Estimated by a model fitted to DFT

formula & theory & remark & work per unit area to separate the interface into two free surfaces [J m-2] \\
\hline
I4/m Ti4O5(100) on Fm-3m NbC(100) & ML-r2SCAN+rVV10 & - & 1.96 \\
ThNi$_2$(10$\bar{1}$0)/In$_6$S$_7$(101) & ML-r2SCAN+rVV10 & this method failed a lab check: work of separation & 2.58 \\